Estimated by a model fitted to DFT

crystal	space group	system	theory	result
2H-WS2	P63/mmc	In on W's site next to Ta on W's site	surrogate HSE06	pairing energy (In_W⁻¹ + Ta_W⁻¹ → (In_W-Ta_W)⁻², energy cost of separating the pair) -0.58 eV
2H-MoS2	P63/mmc	Hf on Mo's site next to Ta on Mo's site	ML-HSE06	pairing energy (Hf_Mo⁰ + Ta_Mo⁻¹ → (Hf_Mo-Ta_Mo)⁻¹, energy cost of separating the pair) -0.03 eV
monoclinic HfO2	P21/c	N on O's site next to interstitial Ni	ML-HSE06	pairing energy (N_O⁺³ + Ni_i⁺² → (N_O-Ni_i)⁺⁵, energy cost of separating the pair) -0.75 eV
Ge	-	Ti_Ge-Cu_i associate	estimated HSE06	pairing energy (Ti_Ge⁰ + Cu_i⁺¹ → (Ti_Ge-Cu_i)⁺¹, energy cost of separating the pair) 0.19 eV